Estimated by a model fitted to DFT

| Compound | System | Theory | Remark | Double acceptor level (-1/-2) above E$_v$ [eV] |
|---|---|---|---|---|
| monoclinic HfO$_2$ | N–La defect pair ($\mathrm{N_{i}}$–$\mathrm{La_{Hf}}$) | ML-hybrid DFT (HSE06) | shallow levels aren't counted | 2.87 |